Surrogate-model predictions

At the ML-r2SCAN+rVV10 level, the V2O5(001)/HfGeO4(112) interface shows a work of separation of 0.6 J/m².
According to ML-r2SCAN+rVV10, the YSi(010)/Fe(100) interface has a work of separation of 2.5 J/m².
At the ML-r2SCAN+rVV10 level, the ZnPdF6(0001)/Y6WO12(10-11) interface shows a work of separation of 2.3 J/m².
At the ML-r2SCAN+rVV10 level, the NdMg2(110)/BeS(110) interface (remark: this method failed a lab check: work of separation) shows a work of separation of 1.1 J/m².
At the ML-r2SCAN+rVV10 level, the Pt(100)/TmIn3(100) interface shows a work of separation of 4.4 J/m².
According to ML-r2SCAN+rVV10, the Ni3Si(100)/NbIr3(100) interface has a work of separation of 5.5 J/m².
At the ML-r2SCAN+rVV10 level, the ScRh3(100)/LaPd3(100) interface shows a work of separation of 3.9 J/m².
According to ML-r2SCAN+rVV10, the CaMg2As2(0001)/SrCuAs(0001) interface has a work of separation of 1.2 J/m².